Surrogate-model predictions

Q: What does estimated r²SCAN+rVV10 give for hexagonal MoN(112̄0)/L12 ScRh₃(111)?
A: The work per unit area to separate the interface into two free surfaces is 4.32 J m⁻².

Q: What does estimated r²SCAN+rVV10 give for orthorhombic LaAsTe(001)/cubic SrZrO₃(100)?
A: The work per unit area to separate the interface into two free surfaces is 1.43 J m⁻².

Q: What does estimated r²SCAN+rVV10 give for rock-salt ErAs(100)/tetragonal AlInAs₂(100) [zincblende (110)] (remark: this method failed a lab check: work of separation)?
A: The work per unit area to separate the interface into two free surfaces is 0.95 J m⁻².

Task: estimate the estimated r²SCAN+rVV10 result for Pm-3m RbAu(100) on Fm-3m AgCl(100).
Answer: work per unit area to separate the interface into two free surfaces 0.72 J m⁻²

Q: What does estimated r²SCAN+rVV10 give for cubic ScAuSn(100)/antifluorite Mg₂Si(110)?
A: The work per unit area to separate the interface into two free surfaces is 1.62 J m⁻².

Q: What does estimated r²SCAN+rVV10 give for InSe(0001) [P6₃/mmc]/cubic C(111)?
A: The work per unit area to separate the interface into two free surfaces is 0.8 J m⁻².

Q: What does estimated r²SCAN+rVV10 give for a Li(110) coating on BeO(101̄0) (remark: this method failed a lab check: a work of adhesion's change between two substrates)?
A: The reversible work per unit area to separate the interface into two free surfaces is 0.65 J m⁻².

Q: What does estimated r²SCAN+rVV10 give for P42/nmc HfO2(100) on F-43m LuNiSb(110)?
A: The work per unit area to separate the interface into two free surfaces is 2.09 J m⁻².

Q: What does estimated r²SCAN+rVV10 give for fcc Au(111)/trigonal Pr₂O₃(011̄1) (remark: this method failed a lab check: work of separation)?
A: The work per unit area to separate the interface into two free surfaces is 1.12 J m⁻².

Task: estimate the estimated r²SCAN+rVV10 result for orthorhombic PtO₂(010)/trigonal ZrS₂(0001).
Answer: work per unit area to separate the interface into two free surfaces 1.05 J m⁻²

Task: estimate the estimated r²SCAN+rVV10 result for Imma BaPbO3(110) on R3m ZrCl2(0001).
Answer: work per unit area to separate the interface into two free surfaces 0.25 J m⁻²

Q: What does estimated r²SCAN+rVV10 give for I4/mcm Ta2B(101) on I4/mcm TiSb2(110)?
A: The work per unit area to separate the interface into two free surfaces is 3.22 J m⁻².